Neural-network predictions for materials that may not exist

bilayer TaI2; ML-r²SCAN+rVV10 (remark: this method failed a lab check); ideal work of separation 0.255 J/m^2
bilayer of VSe$_{2}$Cl$_{2}$; ML-r²SCAN+rVV10 (remark: this method failed a lab check); ideal work of separation 0.232 J/m^2
bilayer Ti2AsSe2; ML-r²SCAN+rVV10 (remark: this method failed a lab check); ideal work of separation 0.373 J/m^2
bilayer RbSiTe3; ML-r²SCAN+rVV10 (remark: this method failed a lab check); ideal work of separation 0.266 J/m^2